Every entry in this file is a machine-learned estimate of what the listed functional would return, not a calculated or measured result. Some random noise has been added.

Next is Ti-ended TiB2(0001) (aluminium diboride structure) covered first with an amount of C equivalent to 0.83 ML and then with Mo(110) (remark: this method has passed no lab check, and failed one on pairs that react), where ML-r2SCAN+rVV10 puts the work of separation (relaxed separated slabs minus the joined interface, per unit area, with the impurity on its preferred side) at 6.97 J/m².
Based on ML-HSE06, the neutral-pair binding energy for the first-neighbour pair formed by interstitial vanadium and substitutional Au on the Ge site in germanium is estimated at 1.9 eV.
The ML-r2SCAN result for the best-site segregation energy (interface minus semiconductor interior) of TaC on Si(001) with the Cr_i defect at the interface (remark: an idealized interface) is -2.2 eV.
For one Be atom in place of a host Ge atom sitting between the Ta film and the Ge(111) surface (remark: an idealized interface), the minimum segregation energy (interface minus semiconductor interior, at the most favourable site) expected from ML-r2SCAN is 0.0 eV.
The ML-HSE06 functional places the pair dissociation energy (energy needed to split the neutral pair into isolated neutral defects) for the Ba_Ge substitutional defect paired with substitutional Be on the Ge site at nearest-neighbour distance in SiGe (F-43m) at 1.1 eV.
Using ML-HSE06, we find that the pair binding energy (energy of the isolated neutral defects minus that of the neutral pair) for one Na atom in place of a host Ti atom immediately neighbouring a single N interstitial in anatase TiO2 is 1.63 eV.
The ML-HSE06 functional places the neutral-pair binding energy (positive when the pair is more stable than its separate neutral parts) for a pair of adjacent defects in bulk 2H-MoS2 comprising a single Au interstitial and a vacancy on the S sublattice at 2.9 eV.
This section concerns the nearest-neighbour configuration of the Fe_i defect and one B atom in place of a host Be atom in wurtzite BeO (remark: all defects neutral), whose pair binding energy in ML-HSE06 is about 0.9 eV.
If ML-HSE06 is used for interstitial W bound to a dopant-vacancy complex of composition AsV in germanium, the resulting sequential binding energy (energy with which the preformed neutral cluster holds one further neutral interstitial) is about 3.3 eV.
In this work, the relaxed adhesion energy (work per area to split the interface, minimized over which surface keeps the impurity) for SrO(001) (rock salt structure) covered first with 9.1 atoms of F per square nanometre and then with Ag(001) (remark: this method failed a lab check: a work of adhesion's change between two substrates) at the ML-r2SCAN+rVV10 level is 1.14 J/m².
The pair dissociation energy (energy needed to split the neutral pair into isolated neutral defects) obtained with ML-HSE06 for the Mn interstitial paired with an extra Ta atom between lattice sites at nearest-neighbour distance in germanium is 2.37 eV.
For one C atom in an interstitial position at an interface site in the Ag/Si(110) stack (remark: an idealized interface), the interfacial dopant segregation energy at the ML-r2SCAN level of theory is about -1.64 eV.
In the ML-r2SCAN+rVV10 description of the Ta(110)/Ni2Si(100) (Co2Si structure) interface with a sheet density of 1.3e15 B atoms per cm² (remark: this method has passed no lab check, and failed one on pairs that react), the interfacial work of separation is 4.3 J/m2.
With ML-HSE06, the neutral-pair binding energy for a single B interstitial with the H-on-O substitution as its nearest neighbour in bixbyite In2O3 is 0.1 eV.
Density functional theory with ML-HSE06 puts the neutral-interstitial binding energy for the O interstitial bound to the vacancy-dopant cluster AsV in silicon at 2.4 eV.
For a system consisting of interstitial Ta adjacent to a single Co atom replacing Ge in SiGe, ordered as zinc blende (the real alloy is random), the ML-HSE06 binding energy (energy released when two neutral defects form a neutral pair) is 2.13 eV.
Entry for the complex formed when an interstitial Cu atom joins the vacancy-centred S4V cluster in silicon: ML-HSE06 trap binding energy (last interstitial only, all species neutral, positive if trapped) = 1.01 eV.
